ML estimates for materials that may not exist.

ML-hybrid DFT (HSE06) predicts that ordered MgSe₀.₁₂₅S₀.₈₇₅ (I4/mcm) has an estimated band gap of 3.7 eV.

ML-GW (G0W0@r2SCAN) predicts that BaHf₂F₁₀ (C2/c) has an estimated band gap of 11.1 eV.

ML-hybrid DFT (HSE06) predicts that Y7Pt2S2 (Imm2) has an estimated band gap of 0.0 eV.

ML-hybrid DFT (HSE06) gives NaPr₂AgS₄ (Cmcm) (remark: 4f levels left out) an estimated band gap of 2.1 eV.